Learned estimates of DFT results for materials that may not exist.

Calculations on SrRh3Au2 (P6/mmm) with ML-r2SCAN yield an interband ε2 (1.25 eV) of 39.7.
Calculations on Li6Mg5Ga (Immm) with ML-r2SCAN yield an interband ε2 (1.25 eV) of 16.3.
Calculations on Zr2Ir3Pt3 (Pmmm) with ML-r2SCAN yield an interband ε2 (1.25 eV) of 27.7.
Calculations on GeRh3Sn2 (R3) with ML-r2SCAN yield an interband ε2 (1.25 eV) of 23.7.
Calculations on Ru6AuZn (Fm-3m) with ML-r2SCAN yield an interband ε2 (1.25 eV) of 65.
With ML-r2SCAN, we obtain for Ba2Ga4TeAs4 (R3m) an interband ε2 (1.25 eV) of 2.91.
Calculations on LiBaGa4 (P-6m2) with ML-r2SCAN yield an interband ε2 (1.25 eV) of 25.1.
With ML-r2SCAN, we obtain for TaZn (Pm-3m) an interband ε2 (1.25 eV) of 25.1.
Calculations on Sc8Ag4Ga3Sn (P4/mmm) with ML-r2SCAN yield an interband ε2 (1.25 eV) of 23.9.
With ML-r2SCAN, we obtain for Ba2Ga5Sr3 (Ibam) an interband ε2 (1.25 eV) of 20.5.
With ML-r2SCAN, we obtain for cupric telluride (F-43m) an interband ε2 (1.25 eV) of 2.95.
Calculations on Hf4Nb2Co2Ge4Te9 (P-4) with ML-r2SCAN yield an interband ε2 (1.25 eV) of 11.1.